Machine-learning estimates, not calculations

We ran surrogate r2SCAN+rVV10 on tetragonal AlGaAs2 (001) [zincblende (100)]/orthorhombic SrBi2Ta2O9 (100) and found that its work of separation is 1.36 J/m².

We ran surrogate r2SCAN+rVV10 on cubic LuPd (110)/hexagonal Ti2InN (0001) and found that its work of separation is 3.35 J/m².